Neural-network predictions for real and hypothetical materials (not calculations):

ML-r2SCANh run on Sr2TiNb2O6(LaO3)2 [R-3] finished: electronic dielectric constant = 4.47
ML-HSE06 run on Na3Gd(PO3)3 [Ama2] finished: electronic dielectric constant = 2.60
ML-r2SCAN and r2SCAN+rVV10 run on Pb(SH)2 [P-3m1] finished: electronic dielectric constant = 6.27
ML-HSE06 run on Cs2SrCl4 [Pnma] finished: electronic dielectric constant = 2.43
ML-r2SCAN run on Mg2TiCN4 [Cm] finished: electronic dielectric constant = 5.86
ML-HSEsol run on CuAlTeS [Cc] finished: electronic dielectric constant = 6.77
ML-PBEsol+U run on NiWO4 [C2/m] finished: electronic dielectric constant = 4.62
ML-r2SCAN run on Rb6AcTaTe3O13 [P2/c] finished: electronic dielectric constant = 3.21
ML-HSE06, on the structure from r2SCAN+U run on MnZnTiO4 [Imma] finished: electronic dielectric constant = 4.73
ML-r2SCAN run on Mg3Al2P4 [C2/c] finished: electronic dielectric constant = 8.2
ML-r2SCAN run on ZnAl2Se4 [I-4] finished: r2SCAN electronic dielectric constant = 5.64
ML-r2SCAN run on KRhPbH6 [F-43m] finished: electronic dielectric constant = 5.30
ML-HSE06 run on Ba2ZnAs2 [Cmce] finished: electronic dielectric constant = 8.7
ML-r2SCAN run on Mg2HgSeS2 [Cmc21] finished: electronic dielectric constant = 5.01
ML-r2SCAN run on Ni3Co2O6 [C2/m] finished: electronic dielectric constant = 6.71
ML-HSE06 run on CsY(BH4)4 [I41/a] finished: electronic dielectric constant = 2.40
ML-HSE06, on the structure from r2SCANh run on Ba2O(O2) [P63/mmc] finished: high-frequency dielectric constant (HSE06) = 3.48
ML-r2SCAN run on Ba7Cd2Zn4Ge4O21 [C2/m] finished: r2SCAN electronic dielectric constant = 3.70
ML-HSE06 run on BaMo3O10 [P21/c] finished: electronic dielectric constant = 4.17
ML-HSE06 run on Tl2CeAcSe4 [P2/m] finished: electronic dielectric constant = 6.20
ML-r2SCAN run on ordered SnTe0.5Se0.5 [Pmc21] finished: r2SCAN electronic dielectric constant = 20.5
ML-HSE06 run on Ca4Ce3O10 [I4/mmm] finished: electronic dielectric constant = 3.99
ML-HSE06 run on HgS [P-3m1] finished: electronic dielectric constant = 6.81
ML-r2SCAN run on Na3SbO [Pnnm] finished: electronic dielectric constant = 5.66